# Properties predicted by machine learning for real and hypothetical materials (not simulated directly)

| Crystal | Symmetry | Method | Result |
|---|---|---|---|
| Ac₃Be₄Np₃O₂₂Zn₆ | No. 15 | ML-r2SCAN, averaged at 300 K, over all directions | direction-averaged hole mass 14.9 mₑ |
| O₃SiSn | No. 166 | ML-DFT-r2SCAN | mh 0.91 mₑ |
| Br₇Cl₄FK₄Th₂ | No. 12 | ML-r2SCAN+rVV10 | mh 5.0 mₑ |
| Li₂NaSb | No. 225 | ML-DFT-r2SCAN | mh 0.40 mₑ |